Estimates for ideal, clean interfaces

ML-predicted r2SCAN+rVV10 gives NbAs2(20-1) [C2/m] deposited on As(0001) [R-3m] a separation work of 0.56 J/m^2.

ML-predicted r2SCAN+rVV10 gives NdGa2(0001) [P6/mmm] deposited on In2Ge2O7(010) [C2/m] (remark: this method failed a lab check: work of separation) a separation work of 3.06 J/m^2.

ML-predicted r2SCAN+rVV10 predicts that NbIr3(110) [Pm-3m] deposited on NbN(100) [Fm-3m] has a separation work of 3.59 J/m^2.

ML-predicted r2SCAN+rVV10 predicts that Nb3Te(111) [Pm-3n] deposited on Bi2O2Se(101) [I4/mmm] (remark: this method failed a lab check: work of separation) has a separation work of 2.61 J/m^2.

ML-predicted r2SCAN+rVV10 gives CaCl2(100) [Pnnm] deposited on CuInS2(101) [I-42d] a separation work of 0.51 J/m^2.

ML-predicted r2SCAN+rVV10 gives Fm-3m NiSi2(111) on Pnma ThS2(001) (remark: this method failed a lab check: work of separation) a separation work of 1.05 J/m^2.

ML-predicted r2SCAN+rVV10 predicts that P42/mnm RuO2(101) on Fm-3m HgF2(111) (remark: this method failed a lab check: work of separation) has a separation work of 1.51 J/m^2.

ML-predicted r2SCAN+rVV10 gives Fm-3m K2O(111) on F-43m SiGe(110) a separation work of 0.46 J/m^2.